Learned estimates of DFT results.

With ML-r²SCAN+rVV10, we obtain for tetragonal Ni2Na4Cs2O5 (P42/mnm, #136) an estimated bandgap energy of 1.53 eV.

Calculations on Y5Si3 on diamond(111) with ML-r²SCAN with HSE06 band edges (remark: this method failed a lab check) yield an n-type Schottky barrier of 4.03 eV.

With ML-r²SCAN+U and HSE06, we obtain for monoclinic Fe2Mg7O9 (P21/c, #14) an ε_inf of 3.34.

Calculations on tetragonal Al4Ag8Y (I4/mmm, #139) with ML-r2SCAN meta-GGA yield a plasma frequency of 4.78 eV.

Calculations on In0.4375Al0.5625As0.4375P0.5625/Si0.09375Ge0.90625 on Si0.75Ge0.25(001) with ML-HSE06 with spin–orbit coupling (remark: this method failed a lab check) yield an E_v(In0.4375Al0.5625As0.4375P0.5625) - E_v(Si0.09375Ge0.90625) of -0.97 eV.

Calculations on a (001) slab of monoclinic RaBa3Sb2O9 (C2/c, #15) with ML-r2SCAN meta-GGA yield an ionization energy of 3.93 eV.

With ML-r²SCAN+rVV10, we obtain for C16H36N4NiO4P2Se4 (P-1) a m_e* of 15.0 m_0.

Calculations on a (111) slab of tetragonal CuScCs2P2 (P-4m2, #115) with an ML model of the study of adsorption in HSE06+D4 (starting from r²SCAN's structures) yield a CO adsorption energy (HSE06+D4) of -1.06 eV.